Estimated by a model fitted to DFT

Q: What does surrogate r2SCAN+rVV10 give for orthorhombic V$_2$C(010) grown on trigonal Mg$_4$Ta$_2$O$_9$(0001) (remark: this method failed a lab check: work of separation)?
A: The work of separation W$_{sep}$ is 1.49 J/m^2.

Task: estimate the surrogate r2SCAN+rVV10 result for Pnma PtGe(101) on P6/mmm NdGa2(10-11).
Answer: work of separation W$_{sep}$ 2.47 J/m^2

Q: What does surrogate r2SCAN+rVV10 give for monoclinic TiO(20$\bar{1}$) grown on tetragonal AgLaOS(102) (remark: this method failed a lab check: work of separation)?
A: The work of separation W$_{sep}$ is 1.67 J/m^2.

Task: estimate the surrogate r2SCAN+rVV10 result for cubic PdGa(110) grown on cubic Cu(110).
Answer: work of separation W$_{sep}$ 3.13 J/m^2

Q: What does surrogate r2SCAN+rVV10 give for I4/mcm Mo5Si3(110) on P6422 TaSi2(10-10)?
A: The work of separation W$_{sep}$ is 3.9 J/m^2.

Task: estimate the surrogate r2SCAN+rVV10 result for orthorhombic BaPdS$_2$(110) grown on trigonal CaMg$_2$As$_2$(10$\bar{1}$1).
Answer: work of separation W$_{sep}$ 0.62 J/m^2

Task: estimate the surrogate r2SCAN+rVV10 result for Ba(110) deposited on ZrO$_2$(100) (polar orthorhombic hafnia structure) (remark: this method failed a lab check: a work of adhesion's change between two substrates).
Answer: work of separation W$_{sep}$ 1.4 J/m^2

Task: estimate the surrogate r2SCAN+rVV10 result for Sr(111) deposited on Ga$_2$O$_3$(100) (β-gallia structure) (remark: this method failed a lab check: a work of adhesion's change between two substrates).
Answer: work of separation W$_{sep}$ 1.35 J/m^2

Task: estimate the surrogate r2SCAN+rVV10 result for cubic Ti$_3$InN(100) grown on TaN(11$\bar{2}$0) [P$\bar{6}$2m].
Answer: work of separation W$_{sep}$ 4.7 J/m^2

Q: What does surrogate r2SCAN+rVV10 give for TiSi$_2$(010) [Fddd] grown on SnSe(100) [Pnma] (remark: this method failed a lab check: work of separation)?
A: The work of separation W$_{sep}$ is 0.82 J/m^2.

Q: What does surrogate r2SCAN+rVV10 give for cubic Co$_2$MnAl(111) grown on cubic Cu(110)?
A: The work of separation W$_{sep}$ is 3.8 J/m^2.

Q: What does surrogate r2SCAN+rVV10 give for Zn(0001) deposited on TiSi$_2$(001) (C54 structure) (remark: this method has passed no lab check, and failed one on pairs that react)?
A: The work of separation W$_{sep}$ is 1.88 J/m^2.